Machine-learning estimates, not calculations

h-BN (P63/mmc), interstitial H next to interstitial vanadium (V, which isn't a vacancy) by ML-predicted hybrid DFT (HSE06) (remark: shallow levels aren't counted) → trap depth Ec − Et (1+/0) 1.95 eV
m-HfO2, B–Cu defect pair (B_Hf–Cu_i) by ML-estimated hybrid DFT (HSE06) → E_bind (neutral pair from neutral constituents, positive if bound) 5.68 eV
wurtzite ZnO (P63mc), C–Cu defect pair (C_Zn–Cu_i) by ML-estimated hybrid DFT (HSE06) → E_bind (EF at the CBM, positive if bound) 1.42 eV
diamond-cubic Si (Fd-3m), migration of the Se_Si–Va_Si pair, q = +2 by ML-predicted hybrid DFT (HSE06) → migration barrier 2.06 eV
hexagonal La2O3 (P-3m1), C on La's site next to Zn on La's site by ML-hybrid DFT (HSE06) → E_bind ((C_La-Zn_La)^2- from C_La^1- + Zn_La^1-, positive if bound) 0.65 eV
α-quartz SiO2 (P3221), interstitial F next to interstitial Li by surrogate hybrid DFT (HSE06) → E_bind ((F_i-Li_i)^2- from F_i^1- + Li_i^1-, positive if bound) -0.19 eV
O2Sn (P4_2/mnm, No. 136), tin-vacancy-assisted migration of tin-site rhenium, rutile, q=-1 by estimated hybrid DFT (HSE06) → migration barrier 3.87 eV
beta-Ga2O3 (C2/m), Ti–Be defect pair (Ti_Ga–Be_i) by ML-predicted hybrid DFT (HSE06) → E_bind (EF at the CBM, positive if bound) 0.09 eV
sinoite (Si2N2O), S–S defect pair (S_N–S_O) by ML-estimated hybrid DFT (HSE06) → E_bind ((S_N-S_O)^1- from S_N^1- + S_O^0, positive if bound) 0.51 eV
3C-SiC (F-43m), W_i diffusion, q = 0 by surrogate DFT (r2SCAN) → migration barrier 2.05 eV
wurtzite BeO (P63mc), Sb_i diffusion, q = +3 by ML-predicted DFT (r2SCAN) → migration barrier 2.62 eV
antiferrodistortive SrTiO3, Si–Zr defect pair (Si_Ti–Zr_Sr) by surrogate hybrid DFT (HSE06) (remark: shallow levels aren't counted) → trap level Et − Ev (1+/0) 3.37 eV